* Co₂CdSSe₂ in P4/mmm, #123: ML-r2SCAN+rVV10 shear modulus of elasticity 20.4 GPa
* C₉H₇N₃TiTe in P1̄, #2: ML-r2SCAN+rVV10 shear modulus of elasticity 6.4 GPa
* Ca₂Mn(CN₂)₃ in P3̄m1, #164: ML-r2SCAN shear modulus of elasticity 20.0 GPa
* Nb2TaB4 in Immm: ML-r2SCAN shear modulus of elasticity 218 GPa